ML-r2SCAN meta-GGA predicts that Mg7B (C2/m) has a predicted band gap of 0.0 eV.